Q: What does ML-r2SCAN with HSE06 band edges give for N_i in LiSCN [P1] (remark: further charges may be stable)?
A: The charge-state transition level (0/1-) referenced to the VBM is 2.22 eV.

Task: estimate the ML-HSE06 result for LaInO3 [P212121].
Answer: estimated energy band gap 4.00 eV

Q: What does ML-r2SCAN with HSE06's shift give for amorphous Se56Te29S9Ge6 (remark: a learned potential made the glass; this method failed a lab check)?
A: The estimated optical gap E_opt from Tauc extrapolation is 0.99 eV.

Task: estimate the ML-r2SCAN+rVV10 result for Ba5Sn5TeSeS8 [Pmna].
Answer: elastic shear modulus 21.2 GPa

Q: What does ML-r2SCAN+U give for Co2Ti3TaP6O24 [P1]?
A: The E_form is -2.66 eV atom⁻¹.

Q: What does ML-PBEsol give for the (10-11) surface of BaAg4Zn [P6/mmm]?
A: The γ_surf is 0.79 J m⁻².

Task: estimate the ML-r2SCAN result for SrCa2Sc7O13F [P-1] (at 300 K).
Answer: lattice thermal conductivity without isotope scattering 3.8 W/m-K

Task: estimate the ML-HSE06 result for PaCaCs2Se4 [P2/m].
Answer: estimated energy band gap 2.13 eV

Task: estimate the ML-HSE06 result for SnRaCs2Cl6 [Fm-3m].
Answer: estimated energy band gap 4.06 eV

Task: estimate the ML-r2SCAN+U result for Rb3La3PuO8 [Pnnm].
Answer: elastic shear modulus 30.7 GPa

Task: estimate the ML-r2SCAN+rVV10 result for Sn7U8HfY14Se32 [R-3m].
Answer: plasma frequency 1.02 eV

Task: estimate the ML-r2SCAN+rVV10 result for amorphous Sb44Se44As9Ge3 (remark: a learned potential made the glass).
Answer: E-modulus 22.4 GPa

Task: estimate the ML-r2SCAN+rVV10 result for CaCrO4 (100)/Ba2ZnN2 (101) (remark: this method failed a lab check).
Answer: interfacial work of separation 0.90 J m⁻²

Q: What does ML-HSE06 give for Ge16Te7SeS8 [P1]?
A: The electronic contribution to the dielectric constant is 16.3.

Q: What does ML-r2SCAN give for a stack with a mixed oxide of barium (50%) and radium (50%) between amorphous SiO2 and amorphous HfO2 (remark: a learned potential made the glass; this method failed a lab check; the HfO2 is largely crystalline)?
A: The gate threshold voltage shift is -1.271 V.

Q: What does ML-r2SCAN with HSE06's shift give for amorphous Se53Bi21Sn14Ge12 (remark: a learned potential made the glass; this method failed a lab check)?
A: The estimated optical gap E_opt from Tauc extrapolation is 1.03 eV.

Q: What does ML-r2SCAN+rVV10 give for FH4H2PO4 [P212121]?
A: The hole eff. mass is 11.9 m_e.

Q: What does ML-DD-RSH-CAM give for V_P in SnBeAsP [I212121] (remark: further charges may be stable)?
A: The charge-state transition level (0/1-) referenced to the VBM is 0.89 eV.

Q: What does ML-r2SCAN give for Pt14Ag2Al8Sc7MgSr8 [P-3m1]?
A: The estimated energy band gap is 0.00 eV.

Task: estimate the ML-r2SCAN result for NaH2PO3 [Pna21].
Answer: static relative permittivity 4.92

Q: What does ML-r2SCAN give for Pt14CoFe [P4bm]?
A: The estimated energy band gap is 0.00 eV.

Q: What does ML-r2SCAN give for the (102) surface of TiMo2Al [P42/mmc]?
A: The γ_surf is 2.43 J m⁻².

Q: What does ML-r2SCAN+rVV10 give for amorphous Al52Hf38Si10 oxynitride with 19% N (remark: a learned potential made the glass)?
A: The formation energy is -2.98 eV atom⁻¹.

Q: What does ML-r2SCAN+rVV10 give for amorphous Si0.7Al0.3O0.81N0.69 (remark: a learned potential made the glass)?
A: The density ρ is 2.86 g cm⁻³.